Machine-learning estimates, not calculations

Within ML-estimated HSE06, Mg substituting for Hf directly beside a single Li atom replacing Hf in ferroelectric orthorhombic HfO2 is found to have a binding energy in the neutral charge state of 1.54 eV. An interstitial Si atom next to an interstitial Li atom in silicon was studied in ML-HSE06 (remark: shallow levels aren't counted), where its transition level above valence band (+1/0) equals 0.6 eV.